Values estimated by a neural network for real and hypothetical materials (not calculations).

orthorhombic SiSe₂ [Ibam, No. 72], Mg_{Si}, in the growth environment that most promotes this defect by ML-r²SCAN+rVV10 with HSE06 band edges (remark: further charges may be stable) → midgap formation energy 1.60 eV
RbSbS3 [P21], S vacancy, in the growth that favours it most by ML-r²SCAN with HSE06 band edges (remark: further charges may be stable) → midgap formation energy 0.57 eV
Mg2MoO5 [P-1], interstitial Mo, in the growth that favours it most by ML-r²SCAN with HSE06 band edges (remark: further charges may be stable) → midgap formation energy 1.78 eV
yavapaiite-type BaSn(PO₄)₂, Hᵢ, in the growth environment that most promotes this defect by ML-r²SCAN with HSE06 band edges (remark: further charges may be stable) → midgap formation energy 0.73 eV
Ba3SrO4 [Cmmm], Cl on O's site, in the growth that favours it most by ML-r²SCAN with HSE06 band edges (remark: further charges may be stable) → midgap formation energy -0.34 eV
triclinic Sr₂Ca₂GeN₄ [P-1, No. 2], Li_{Ca}, in the growth environment that most promotes this defect by ML-r²SCAN with HSE06 band edges (remark: further charges may be stable) → midgap formation energy 1.16 eV
monoclinic BaCuTaS₄ [P2₁/m, No. 11], Cuᵢ, in the growth environment that most promotes this defect by ML-r²SCAN+rVV10 with HSE06 band edges (remark: further charges may be stable) → midgap formation energy 0.73 eV
tetragonal CsKO [I4/mmm, No. 139], V_{Cs}, in the growth environment that most promotes this defect by ML-r²SCAN+rVV10 with HSE06 band edges (remark: further charges may be stable) → midgap formation energy 0.27 eV
CuZn3InS5 [P1], Sn on In's site, in the growth that favours it most by ML-r²SCAN with HSE06 band edges (remark: further charges may be stable) → midgap formation energy 0.56 eV
tetragonal BeIn₂Se₄ [I-4, No. 82], Seᵢ, in the growth environment that most promotes this defect by ML-r²SCAN with HSE06 band edges (remark: further charges may be stable) → midgap formation energy 1.70 eV
tetragonal ZrTeWS₄O₄ [P-4m2, No. 115], Te_{W}, in the growth environment that most promotes this defect by ML-r²SCAN with HSE06 band edges (remark: further charges may be stable) → midgap formation energy 1.92 eV
Be7MgTe8 [F-43m], Au on Mg's site, in the growth that favours it most by ML-r²SCAN+rVV10 with HSE06 band edges (remark: further charges may be stable) → midgap formation energy 0.16 eV